Estimated by a model fitted to DFT

Compound	Case	Functional	Remark	Result
monoclinic HfO2	interstitial fluorine next to a Li_i interstitial	surrogate HSE06	shallow levels aren't counted	thermodynamic charge transition level (+1/0) from the valence band 1.04 eV
4H-SiC	Be_C-P_C pair	ML-HSE06	shallow levels aren't counted	position of the 0/-1 level above the VBM 1.22 eV